- single-layer ZrSe2/NbS2 interface: ML-r²SCAN+rVV10 unrelaxed separation energy per unit area 0.27 J m-2
- trigonal Ga2O13Sr7ZnZr (No. 164): ML-PBEsol+U (remark: without LO-TO splitting) highest Γ-point phonon frequency 733 cm⁻¹
- a-Zn0.6Ce0.4O0.73N0.31 on top of 4H-SiC: ML-r²SCAN with hybrid band edges (remark: a learned potential made the glass; this method failed a lab check) CBO (Zn0.6Ce0.4O0.73N0.31 relative to 4H-SiC) -0.71 eV
- Li2HgGeO4 (I-4): ML-r²SCAN, without spin-orbit coupling, over all directions electron effective mass 0.38 mₑ
- triclinic AlGaMgS3Se (No. 1): ML-r²SCAN and r²SCAN+rVV10 static k value 7.4
- orthorhombic CoN5Ti2Y2 (No. 63): ML-GGA-PBEsol predicted bandgap 0.00 eV
- non-crystalline Al0.59Ta0.23Si0.18O1.108N0.475: ML-r²SCAN (remark: a learned potential made the glass) static dielectric constant 11.1
- rhombohedral O6Sr3Y2 (No. 167), (01-12) slab, from the bulk band edges: ML-r²SCAN ionisation energy 3.84 eV